ML-r²SCAN predicts that MgTiPtIr [F4̄3m, #216] has an elastic stiffness C11 of 196 GPa. ML-r2SCAN+rVV10 gives Sc₃O₂Se₂ [C2/m, #12] an elastic stiffness C11 of 168 GPa. ML-r²SCAN gives Na₂NiSe₂ [Cmc2₁, #36] an elastic stiffness C11 of 102 GPa. ML-r2SCAN+rVV10 and r2SCAN predicts that BaInAsS4 [I-4] has an elastic stiffness C11 of 46 GPa. ML-r2SCAN+rVV10 predicts that Rb₂Be₃Se₄ [Ibam, #72] has an elastic stiffness C11 of 73 GPa. ML-r2SCAN+rVV10 predicts that Sc₄PTe₂S [P2/m, #10] has an elastic stiffness C11 of 150 GPa. ML-r²SCAN gives Sr₇La₂Sc₁₄Ni₂₁Rh₇ [P312, #149] an elastic stiffness C11 of 127 GPa. ML-r²SCAN gives Sr₂Co₆BAs [R3̄m, #166] an elastic stiffness C11 of 157 GPa. ML-r²SCAN gives CuAuSb [P4/nmm, #129] an elastic stiffness C11 of 130 GPa. ML-r2SCAN+rVV10 predicts that C₆H₆ClNO₂S [Cc, #9] has an elastic stiffness C11 of 20 GPa. ML-r²SCAN gives SrZr5 [Immm] an elastic stiffness C11 of 112 GPa. ML-r2SCAN+rVV10 predicts that Ba₂CuSn [P6₃/mmc, #194] has an elastic stiffness C11 of 42 GPa.